| Crystal | Space group | Case | Method | Remark | Result |
|---|---|---|---|---|---|
| Nb0.6P0.4O0.91N0.39–GaN interface | - | - | ML-r2SCAN with hybrid band edges | a learned potential made the glass; this method failed a lab check | electron barrier 0.89 eV |
| Th2PuO6 | No. 164 | - | ML-r²SCAN | - | mean lattice thermal conductivity with one isotope of each element at 300 K by the Boltzmann equation in r2SCAN 8.1 W/(m K) |
| LaAuO3 | R-3c | neutral Au vacancy, Au-rich | ML-r²SCAN | - | formation energy 2.14 eV |
| Mg2ZnTe3 | No. 9 | (010) slab | ML-r²SCAN | - | ionization potential 5.92 eV |
| Ni3Cu5 | No. 166 | - | ML-r²SCAN | - | formation energy 0.04 eV/atom |
| Li2Te(110)/HfO2(010) [Pbca] heterojunction | - | - | ML-r2SCAN+rVV10 with HSE06 band edges | - | valence offset (film less substrate) 3.14 eV |
| amorphous B3Se97 | - | - | ML-r²SCAN | a learned potential made the glass | static dielectric constant 8.0 |
| Dy2O3(110)/WS2(0001) heterojunction | - | - | ML-r2SCAN+rVV10 with HSE06 band edges | 4f levels left out | valence offset (film less substrate) -0.68 eV |